crystal	space group	theory	bulk modulus B [GPa]
monoclinic Zn₂₃Cr₇ZrGeN₃₂	Cm, #8	ML-r2SCAN	167